Please note that all values here are machine-learned estimates of the indicated method's results, not actual calculations or measurements. Some random noise has been added.

Using estimated r2SCAN+rVV10, we find that the relaxed adhesion energy (work per area to split the interface, minimized over which surface keeps the impurity) for the Cr(110)/Co2Si-type Ni2Si(100) stack with Cl at 0.56 monolayer coverage between the layers (remark: this method has passed no lab check, and failed one on pairs that react) is about 0.5 J/m².
Estimated r2SCAN relaxed interfacial work of separation for the Al(111)/Nb-ended NbB2(0001) (aluminium diboride structure) interface after the addition of an amount of Cl equivalent to 2/3 ML (remark: not checked against measurements): 0.13 J/m².
If estimated r2SCAN+rVV10 is used for Bi(0001) on wurtzite-type GaN(10-10) with 8.4e14 H atoms per square centimetre between them (remark: this method failed its lab check), the resulting film-substrate work of separation (including relaxation, with the impurity remaining on the surface where it is more stable) is 0.46 J/m².
Note on the Ag(001)/NbSi2(11-21) (C40 structure) interface with B impurities at 1.1e15 cm⁻² (remark: this method has passed no lab check, and failed one on pairs that react): relaxed adhesion energy (work per area to split the interface, minimized over which surface keeps the impurity) with estimated r2SCAN+rVV10 is 1.7 J/m².
We report the estimated r2SCAN+rVV10 interfacial work of separation for the Ag(111)/TiSi2(001) (C49 structure) junction incorporating F at an areal density of 4.9 nm^-2 (remark: this method has passed no lab check, and failed one on pairs that react) as about 0.95 J/m2.
At the estimated r2SCAN+rVV10 level, the relaxed work of separation (cost per unit area of detaching the film, with the impurity on the more favourable face) for Ru(0001) on O-ended PdCoO2(0001) (delafossite structure) with B impurities at 6.3e14 cm⁻² between them (remark: this method has passed no lab check, and failed one on pairs that react) is about 4.2 J/m².
Q: What is the estimated r2SCAN+rVV10 separation energy per unit area (after relaxation, impurity kept on the side that minimizes the energy) for the Rh(111)/Sr2TiO4(001) (K2NiF4 structure) boundary decorated with B at an areal density of 10.7 nm^-2 (remark: this method failed a lab check: a work of adhesion's change between two substrates)? A: 2.8 J/m2.
In the estimated r2SCAN description of the Pt(111)/RuO2(100) (rutile structure) boundary decorated with a sheet density of 8.7e14 H atoms per cm² (remark: not checked against measurements), the separation energy per unit area (after relaxation, impurity kept on the side that minimizes the energy) is 1.1 J/m².
The short answer is that the estimated r2SCAN relaxed film-substrate work of separation for a film of Rh(111) on SrHfO3(001) (orthorhombic perovskite structure) with 1.1e15 Mn atoms per square centimetre at the interface (remark: not checked against measurements) is 1.8 J/m².
For the Ru(0001)/SiO2(101) (α-cristobalite structure) junction incorporating 3.7 atoms/nm² of N (remark: this method failed a lab check: a work of adhesion's change between two substrates), the relaxed work of separation (impurity left on the energetically preferred surface) expected from estimated r2SCAN+rVV10 is about 0.4 J/m2.
The estimated r2SCAN+rVV10 number for the relaxed work of separation (cost per unit area of detaching the film, with the impurity on the more favourable face) of Cr(110) on Ta2C(01-12) (anti-CdI2 structure) with S at a dose of 5.9e14 cm^-2 trapped beneath the film (remark: this method has passed no lab check, and failed one on pairs that react) is 1.7 J/m².
The estimated r2SCAN value of the work of separation for Cu(111) deposited over S at a coverage of 0.55 ML on Co2Si-type Ni2Si(210) (remark: not checked against measurements) is 1.14 J/m2.
Using estimated r2SCAN, we find that the interfacial work of separation (both surfaces relaxed, impurity retained by the one that binds it more strongly) for Mo(110) on rock salt-type TaN(001) with B impurities at 1.4e15 cm⁻² between them (remark: not checked against measurements) is 2.6 J/m².
Here the relaxed work of separation (impurity left on the energetically preferred surface) for the Pd(111)/RuO2(110) (rutile structure) interface after the addition of 8.9 atoms of Si per square nanometre (remark: not checked against measurements) is given by estimated r2SCAN as about 2.74 J/m2.
Note on a layer of Sb(0001) on a substrate of Pd2Si(11-21) (Fe2P structure) with 1.4e15 Cl atoms per square centimetre sandwiched between them (remark: not checked against measurements): work of separation (relaxed separated slabs minus the joined interface, per unit area, with the impurity on its preferred side) with estimated r2SCAN is 0.8 J/m².
Entry for Sr(001) on YSi(010) (CrB structure) with 7.1 atoms of Cl per square nanometre between them (remark: not checked against measurements): estimated r2SCAN relaxed adhesion energy (work per area to split the interface, minimized over which surface keeps the impurity) = 0.7 J/m².
The entry for the Au(111)-on-Nb2O5(111) (B-type pentoxide structure) interface carrying S impurities at 8.9e14 cm⁻² (remark: this method failed a lab check: a work of adhesion's change between two substrates) records the estimated r2SCAN+rVV10 relaxed separation work as about 0.6 J/m2.
